Surrogate-model predictions

According to ML-estimated r2SCAN, Cu on the Ru site paired with a Ru vacancy in hcp Ru has a hopping barrier for long-range diffusion of 2.07 eV.
According to ML-predicted HSE06, a complex of a barium atom occupying a molybdenum site and a manganese atom at an interstitial site in 2H-MoS2 (remark: shallow levels aren't counted) has a location of ε(+1/0) above the valence band edge of 0.23 eV.
According to ML-predicted HSE06, Ru(i) carrying total charge +2 in YOF (space group R-3m) (rhombohedral) has a diffusion barrier of 2.44 eV.
According to ML-estimated HSE06, a complex of Pt on the C sublattice and Ni on the C sublattice at nearest-neighbour separation in 4H-SiC (remark: shallow levels aren't counted) has an energy of the 0/-1 transition above the valence band top of 2.04 eV.
At the ML-estimated HSE06 level, C in place of one Si atom paired with a Te_N substitution in β-Si3N4 (space group P63/m) shows a stabilization energy of the pair in C_Si(-2) + Te_N(+1) → C_Si–Te_N(-1) of 3.92 eV.
At the ML-HSE06 level, interstitial N atoms, q = +1 in GeO2 (α-quartz) shows an activation energy for migration of 1.68 eV.
At the estimated HSE06 level, Sn on the Al site paired with an extra, interstitial Ni atom in wurtzite AlN (remark: shallow levels aren't counted) shows a (+3/+2) level measured from the valence band maximum of 0.4 eV.
At the ML-predicted HSE06 level, B on Sn's site next to Ga on O's site in rutile SnO2 (space group P42/mnm) shows a neutral complex dissociation energy of 3.88 eV.
At the ML-r2SCAN level, the C_O–V_O complex in charge state +2 in Al2O3 (space group R-3c) (corundum) shows an activation energy for migration of 2.74 eV.
At the ML-estimated hybrid DFT (HSE06) level, a Ge-site vacancy neighboring vanadium replacing Ge in zinc-blende Si₀.₅Ge₀.₅ (space group No. 216) (ordered arrangement of the alloy atoms) (remark: shallow levels aren't counted) shows a transition level above valence band (0/-1) of 0.42 eV.
At the surrogate HSE06 level, Nb_Zr–V_Zr pair, q = -3 in ZrO2 (space group P42/nmc) (tetragonal) shows a migration barrier of 3.43 eV.
At the surrogate HSE06 level, interstitial Be next to interstitial Ni in zinc-blende GaAs shows an energy released by the reaction Be_i(0) + Ni_i(0) → Be_i–Ni_i(0) of 0.45 eV.